These calculated values have been blurred a little, so none is exact

## MgO, N_O-N_O associate
approximate HSE06 results
remark: N_O–N_O(+4) may not be converged
(4+/3+) defect level below the bottom of the conduction band: 6.84 eV

## HfO₂ (Pca2₁), Sc_Hf-Ta_Hf associate
approximate HSE06 results
(−/2−) defect level below the bottom of the conduction band: 0.52 eV

## hafnon (HfSiO₄), P_Si-Y_Hf associate
approximate HSE06 results
(0/2−) defect level below the bottom of the conduction band: 1.35 eV

## AlN, Hf_Al-Ti_Al associate
approximate HSE06 results
(+/0) defect level below the bottom of the conduction band: 1.64 eV